Estimated by a model fitted to DFT

{"compound": "cubic VN(100) deposited on rhombohedral CuGaO2(11-20)", "method": "ML-predicted r²SCAN+rVV10", "remark": "this method failed a lab check: work of separation", "work of separation [J/m²]": 1.38}
{"compound": "Pm-3m HoTl(110) on F-43m LiAlGe(110)", "method": "ML-predicted r²SCAN+rVV10", "remark": "this method failed a lab check: work of separation", "work of separation [J/m²]": 1.53}
{"compound": "orthorhombic PtGe2(010) deposited on cubic SmRh(110)", "method": "ML-predicted r²SCAN+rVV10", "work of separation [J/m²]": 2.52}
{"compound": "cubic MnS(100) deposited on tetragonal Ca2ZnN2(001)", "method": "ML-predicted r²SCAN+rVV10", "work of separation [J/m²]": 1.42}
{"compound": "hexagonal Ti5Si3(10-11) deposited on SnSe(100) (Pnma)", "method": "ML-predicted r²SCAN+rVV10", "remark": "this method failed a lab check: work of separation", "work of separation [J/m²]": 2.19}
{"compound": "TiO2(110) (brookite type)/Be(0001) interface", "method": "ML-predicted r²SCAN+rVV10", "remark": "this method failed a lab check: a work of adhesion's change between two substrates", "work of separation [J/m²]": 0.89}
{"compound": "cubic HfIr3(100) deposited on tetragonal BaMoO4(001)", "method": "ML-predicted r²SCAN+rVV10", "remark": "this method failed a lab check: work of separation", "work of separation [J/m²]": 1.97}
{"compound": "orthorhombic Nb2C(100) deposited on tetragonal TiAl3(112)", "method": "ML-predicted r²SCAN+rVV10", "work of separation [J/m²]": 3.25}
{"compound": "cubic Li(100) deposited on orthorhombic Ni2Ge(100)", "method": "ML-predicted r²SCAN+rVV10", "work of separation [J/m²]": 2.23}
{"compound": "trigonal Ac2O3(0001) deposited on orthorhombic NaAlF4(010)", "method": "ML-predicted r²SCAN+rVV10", "work of separation [J/m²]": 0.82}
{"compound": "orthorhombic Cu2GeTe3(010) deposited on hexagonal Be(10-11)", "method": "ML-predicted r²SCAN+rVV10", "work of separation [J/m²]": 1.17}
{"compound": "orthorhombic Pd2B(110) deposited on tetragonal Cu2ZnGeSe4(101)", "method": "ML-predicted r²SCAN+rVV10", "remark": "this method failed a lab check: work of separation", "work of separation [J/m²]": 1.43}
{"compound": "tetragonal TaNi2(001) deposited on orthorhombic Ta5B6(010)", "method": "ML-predicted r²SCAN+rVV10", "work of separation [J/m²]": 6.7}
{"compound": "Pnnm PtGe2(010) on Pm-3m KZnF3(100)", "method": "ML-predicted r²SCAN+rVV10", "remark": "this method failed a lab check: work of separation", "work of separation [J/m²]": 0.56}
{"compound": "tetragonal CoGa3(001) deposited on cubic Ag(111)", "method": "ML-predicted r²SCAN+rVV10", "work of separation [J/m²]": 2.09}
{"compound": "P6/mmm NbB2(0001) on I4/mmm TiAl3(112)", "method": "ML-predicted r²SCAN+rVV10", "work of separation [J/m²]": 4.34}
{"compound": "TaN-terminated TaN(0001) (ε-TaN type)/Y(0001) interface", "method": "ML-predicted r²SCAN+rVV10", "remark": "this method has passed no lab check, and failed one on pairs that react", "work of separation [J/m²]": 4.23}
{"compound": "P4/mmm TiAl(101) on Pm-3m KZnF3(100)", "method": "ML-predicted r²SCAN+rVV10", "remark": "this method failed a lab check: work of separation", "work of separation [J/m²]": 1.62}
{"compound": "tetragonal CoGa3(100) deposited on tetragonal FePt(100)", "method": "ML-predicted r²SCAN+rVV10", "work of separation [J/m²]": 3.47}
{"compound": "bixbyite-structured Sc2O3(110)/K(110) interface", "method": "ML-predicted r²SCAN+rVV10", "remark": "this method failed a lab check: a work of adhesion's change between two substrates", "work of separation [J/m²]": 0.58}
{"compound": "Fm-3m K2PtCl6(100) on P4/mbm KAlF4(001)", "method": "ML-predicted r²SCAN+rVV10", "work of separation [J/m²]": 0.22}
{"compound": "Ti(0001) on Mo-ended Mo3Si(110) (A15 structure)", "method": "ML-predicted r²SCAN+rVV10", "remark": "this method has passed no lab check, and failed one on pairs that react", "work of separation [J/m²]": 5.19}
{"compound": "orthorhombic Ru2Si(001) deposited on orthorhombic InI(111)", "method": "ML-predicted r²SCAN+rVV10", "remark": "this method failed a lab check: work of separation", "work of separation [J/m²]": 1.32}
{"compound": "cubic Co2MnSn(111) deposited on cubic Mg2Sn(111)", "method": "ML-predicted r²SCAN+rVV10", "remark": "this method failed a lab check: work of separation", "work of separation [J/m²]": 2.35}
{"compound": "cubic HoRh(110) deposited on tetragonal Sn(110)", "method": "ML-predicted r²SCAN+rVV10", "work of separation [J/m²]": 2.24}
{"compound": "I41/amd Mo2N(101) on Pnma TcP3(100)", "method": "ML-predicted r²SCAN+rVV10", "remark": "this method failed a lab check: work of separation", "work of separation [J/m²]": 3.86}
{"compound": "TiSi2(010) (Cmcm) deposited on cubic BaSnO3(100)", "method": "ML-predicted r²SCAN+rVV10", "remark": "this method failed a lab check: work of separation", "work of separation [J/m²]": 2.4}
{"compound": "cubic GaN(110) deposited on cubic ZnTe(100)", "method": "ML-predicted r²SCAN+rVV10", "work of separation [J/m²]": 1.06}
{"compound": "orthorhombic perovskite-structured CaZrO3(001)/Tl(0001) interface", "method": "ML-predicted r²SCAN+rVV10", "remark": "this method failed a lab check: a work of adhesion's change between two substrates", "work of separation [J/m²]": 0.52}
{"compound": "cubic ZrIr3(100) deposited on cubic LaH2(110)", "method": "ML-predicted r²SCAN+rVV10", "work of separation [J/m²]": 2.52}
{"compound": "Pm-3m VIr3(111) on Cmcm CaAg(010)", "method": "ML-predicted r²SCAN+rVV10", "work of separation [J/m²]": 2.67}
{"compound": "orthorhombic Mo2C(101) deposited on hexagonal Hf2S(0001)", "method": "ML-predicted r²SCAN+rVV10", "work of separation [J/m²]": 5.01}